ML-r2SCAN+rVV10 with HSE06 band edges predicts that a fcc Au(111) contact on tetragonal RbAlF₄(100), coincidence cell 2 (remark: this method failed a lab check) has an n-SBH of 4.55 eV.
ML-r2SCAN meta-GGA gives amorphous HfSiO₄ with a Sc₃Au metal gate (remark: a learned potential made the glass; this method failed a lab check) a gate electrode EWF of 3.73 eV.